Neural-network predictions for known or invented materials.

Fd-3m ScNi2(111) on Cmcm VB(010) by ML-r2SCAN+rVV10 => contact potential difference Φ(ScNi2) − Φ(VB) 0.5 eV
P63/mmc Lu(0001) on I41md TaP(101) by ML-r2SCAN+rVV10 => contact potential difference Φ(Lu) − Φ(TaP) -1.4 eV
P4/nmm PaAs2(001) on Fm-3m Ag(111) by ML-r2SCAN+rVV10 => contact potential difference Φ(PaAs2) − Φ(Ag) 0.1 eV
P63/mmc Sr(0001) on P4/mmm TiAlN2(001) [rock salt (100)] by ML-r2SCAN+rVV10 => contact potential difference Φ(Sr) − Φ(TiAlN2) 1.2 eV
P-3m1 Ti2O(0001) on Fm-3m Pd(111) by ML-r2SCAN+rVV10 => contact potential difference Φ(Ti2O) − Φ(Pd) -0.6 eV
B2 YAg(111) with a cubic YSb(100) overlayer by ML-r2SCAN+rVV10 => contact potential difference Φ(YSb) − Φ(YAg) 1.1 eV
P63/mmc Ti2AlN(0001) on Pnma NiSi(001) by ML-r2SCAN+rVV10 => contact potential difference Φ(Ti2AlN) − Φ(NiSi) 0.3 eV
Pnnm NiSb2(010) on Ccce IPb4(001) by ML-r2SCAN+rVV10 => contact potential difference Φ(NiSb2) − Φ(IPb4) 0.7 eV
α-V3S(100) with an orthorhombic TiSi(110) overlayer, lattice match 2 by ML-r2SCAN+rVV10 => contact potential difference Φ(TiSi) − Φ(V3S) 0.4 eV
hexagonal WB2(0001) with a TaN(10-10) [P-62m] overlayer by ML-r2SCAN+rVV10 => contact potential difference Φ(TaN) − Φ(WB2) -0.9 eV
P63/mmc Hf(0001) on Pm-3m TiTc(111) by ML-r2SCAN+rVV10 => contact potential difference Φ(Hf) − Φ(TiTc) 0.3 eV
hexagonal Ru(10-10) with a hexagonal Ta2AlC(0001) overlayer, lattice match 2 by ML-r2SCAN+rVV10 => contact potential difference Φ(Ta2AlC) − Φ(Ru) 0.2 eV